| formula | space group | theory | remark | result |
|---|---|---|---|---|
| V2Nb3 | I4/mmm | ML-r2SCAN meta-GGA | - | bulk modulus K 156 GPa |
| AuZn(110) contact to HfGeO4(112) | - | ML-r²SCAN+rVV10 with HSE06 band edges | this method failed a lab check | Ec − EF at the interface 2.72 eV |